| Crystal | Space group | Case | Functional | Remark | Result |
|---|---|---|---|---|---|
| FeSe2 (iron diselenide) | Pnnm, orthorhombic | O-for-Se substitution (O_{Se}) | ML-HSE | further charges may be stable | ε(+1/0) − Ev 0.5 eV |
| Hf6CsTe2Se2 | P-4m2, tetragonal | - | ML-r2SCAN+rVV10 | - | estimated band-gap energy 0.0 eV |